Within ML-GW (G0W0 from HSE06), the lithium vanadium oxide LiV₈O₁₄ in No. 6 is found to have an estimated minimum direct band gap of 1.3 eV.
Zn₂NiTeO₆ in No. 28 was studied in ML-r2SCAN+U, where its estimated minimum direct band gap equals 1.9 eV.
Within ML-HSE06, the cadmium zirconium oxide Cd₂Zr₃O₈ in No. 12 is found to have an estimated minimum direct band gap of 4.7 eV.
Within ML-HSEsol, orthorhombic Ca₂Sn is found to have an estimated minimum direct band gap of 0.6 eV.
Within ML-r2SCAN+rVV10, K5NpTeSe3 in P63/mmc is found to have an estimated minimum direct band gap of 1.1 eV.
BY₂In₃O₉ in No. 173 was studied in ML-HSE06, where its estimated minimum direct band gap equals 3.9 eV.
Within ML-r2SCAN+rVV10, Y₃Tl₃ZnTe₉Au₂ in No. 2 is found to have an estimated minimum direct band gap of 1.1 eV.
Within ML-r2SCAN+rVV10, the rubidium scandium calcium chloride RbScCaCl₆ in No. 149 is found to have an estimated minimum direct band gap of 4.6 eV.
Hg₂(InF₄)F₃ in No. 166 was studied in ML-HSE06+D3, where its estimated minimum direct band gap equals 3.2 eV.
Within ML-r2SCAN, the cesium zinc chromium telluride CsZnCrTe₃ in No. 11 is found to have an estimated minimum direct band gap of 0.6 eV.
YPTe3 in P21/c was studied in ML-HSE06, where its estimated minimum direct band gap equals 1.4 eV.
Within ML-HSE06, Bi₃SbSe₆ in No. 26 is found to have an estimated minimum direct band gap of 1.3 eV.